At the ML-r²SCAN+rVV10 level, amorphous 58.6SiO2–26.4TiO2–8.6P2O5–6.3B2O3 (mol%) (remark: a learned potential made the glass) shows a mass density of 2.47 g/cm^3.

At the ML-r2SCAN level, GdWSi4 in P6/mmm, no. 191 shows a heat of formation of -0.33 eV/atom.